Machine-learning estimates, not calculations

estimated r2SCAN+rVV10 predicts that Pbcn W2C(010) on I4/mmm VNi3(112) has a work of separation W_sep of 5 J/m2.
estimated r2SCAN+rVV10 predicts that Pm-3m CoAl(110) on R32 Ni3Se2(10-11) has a work of separation W_sep of 2 J/m2.